# A fitted model's guesses for materials that may not exist (not calculations)

When a (3 1 0) slab of NaGaBiSb3 in Pnma is calculated with ML-r2SCAN+rVV10, the ionization energy is 4.26 eV.
When a neutral Vac_Zn center in melilite-type Ca2ZnSi2O7 (Zn-rich chemical potentials) is calculated with ML-r2SCAN meta-GGA, the formation energy is 7.02 eV.